Task: estimate the ML-HSE06 result for K7CaLu2B15O30 (R32).
Answer: predicted lowest direct energy gap with spin–orbit effects 6.16 eV

Task: estimate the ML-HSE06 result for Na5SbO5 (C2/m).
Answer: predicted lowest direct energy gap with spin–orbit effects 3.58 eV

Q: What does ML-r2SCAN+rVV10 give for K2Ag2HfTe4 (C222)?
A: The predicted lowest direct energy gap with spin–orbit effects is 1.83 eV.

Task: estimate the ML-r2SCAN+rVV10 result for CsHgCl3 (C2/m).
Answer: predicted lowest direct energy gap with spin–orbit effects 2.99 eV

Task: estimate the ML-HSE06 result for Tl2PPd3Au3S9 (P6_3mc).
Answer: predicted lowest direct energy gap with spin–orbit effects 1.59 eV

Task: estimate the ML-r2SCAN result for NaLiSn2C3O6F3 (P-1).
Answer: predicted lowest direct energy gap with spin–orbit effects 2.68 eV

Task: estimate the ML-HSE06 result for CaTa2N4 (Cc).
Answer: predicted lowest direct energy gap with spin–orbit effects 2.73 eV

Task: estimate the ML-r2SCAN+rVV10 result for KSrBiCl6 (P-31c).
Answer: predicted lowest direct energy gap with spin–orbit effects 3.53 eV

Q: What does ML-HSE06 give for RbCeO(SbO4) (C2/c)?
A: The predicted lowest direct energy gap with spin–orbit effects is 3.73 eV.

Task: estimate the ML-HSE06 result for InIrCl6 (C2).
Answer: predicted lowest direct energy gap with spin–orbit effects 3.65 eV

Task: estimate the ML-HSE06 result for Li6GeO4Cl2 (F-43m).
Answer: predicted lowest direct energy gap with spin–orbit effects 6.24 eV

Q: What does ML-r2SCAN+rVV10 give for Sr2OSe (Cmcm)?
A: The predicted lowest direct energy gap with spin–orbit effects is 2.52 eV.